Surrogate-model predictions

{"compound": "zinc-blende BAs", "system": "Cr interstitial, q = 0", "method": "ML-predicted r2SCAN", "hopping barrier for long-range diffusion [eV]": 2.28}
{"compound": "4H-SiC", "system": "complex of a Sc_Si substitution and interstitial Ni", "method": "ML-estimated HSE06", "energy lowering upon pairing, Sc_Si(0) + Ni_i(+1) → Sc_Si–Ni_i(+1) [eV]": 1.31}
{"compound": "tetragonal rutile SnO2", "system": "substitutional Si on the O site with the Na_i defect as its nearest neighbour", "method": "ML-predicted HSE06", "remark": "shallow levels aren't counted", "+1/0 charge-state transition energy above the VBM [eV]": 2.12}
{"compound": "Si-I", "system": "palladium in place of one silicon atom next to a silicon interstitial", "method": "ML-HSE06", "remark": "shallow levels aren't counted", "+2/+1 ionization level above the VBM [eV]": 0.15}
{"compound": "rock-salt TiC", "system": "Be on the C site paired with a C vacancy", "method": "ML-estimated r2SCAN", "diffusion barrier [eV]": 4.25}
{"compound": "LaAlO3", "space_group": "R-3c", "system": "interstitial Si atom, q = +2, rhombohedral", "method": "ML-predicted HSE06", "rate-limiting migration barrier [eV]": 1.66}
{"compound": "MgO", "space_group": "Fm-3m", "system": "Nb atom occupying a Mg site beside an Al atom occupying a Mg site", "method": "ML-HSE06", "binding energy associated with Al_Mg(+1) + Nb_Mg(+3) → Al_Mg–Nb_Mg(+4) [eV]": -1.02}
{"compound": "wurtzite GaN", "system": "arsenic at a nitrogen site paired with an extra, interstitial carbon atom", "method": "surrogate HSE06", "binding energy (positive if they attract) (As_N(0) + C_i(+1) → As_N–C_i(+1)) [eV]": 0.37}